compound & symmetry & case & functional & migration energy [eV] \\
\hline
Bi2OS2 & P4/nmm & O vacancy diffusion, ion charge: -2, path: the easiest & ML-HSE06 on a learned potential's paths & 0.43 \\
Nb2Mn5SiB2 & P4/mbm & Mn migration by the interstitial mechanism, path: the easiest & ML-r²SCAN on a learned potential's paths & 0.58 \\
Y5Si6 & Cmmm & Si vacancy diffusion, path: the easiest & ML-r²SCAN on a learned potential's paths & 0.78 \\
ZrCoBi & F-43m & interstitial Co (Co_i) diffusion, ion charge: 2, path: the easiest & ML-r²SCAN+rVV10 on a learned potential's paths & 1.22 \\
SbSn3Te4 & Pm-3m & interstitial Te (Te_i) diffusion, path: the easiest & ML-r²SCAN+rVV10 on a learned potential's paths & 0.20 \\
SrY2B10O19 & C2 & interstitial Sr (Sr_i) diffusion, ion charge: 2, path: the easiest & ML-r²SCAN on a learned potential's paths & 2.32 \\
Mn2BGe & Pm & Mn vacancy diffusion, path: the easiest & ML-r²SCAN on a learned potential's paths & 1.77 \\
CaO & Fm-3m & O vacancy diffusion, ion charge: -2, path: the easiest & ML-r²SCAN on a learned potential's paths & 2.02 \\
TiRuTe & F-43m & interstitial Te (Te_i) diffusion, path: the easiest & ML-r²SCAN on a learned potential's paths & 0.91 \\
N & Fd-3m & N vacancy diffusion, path: the easiest & ML-r²SCAN on a learned potential's paths & 0.99 \\
Cu2HfS3 & C2/m & S vacancy diffusion, ion charge: -2, path: the easiest & ML-r²SCAN+rVV10 on a learned potential's paths & 1.26 \\
Ag3AuSe2 & R32 & Au migration by the vacancy mechanism, charge: 2, path: the easiest & ML-HSE06 on a learned potential's paths & 0.58 \\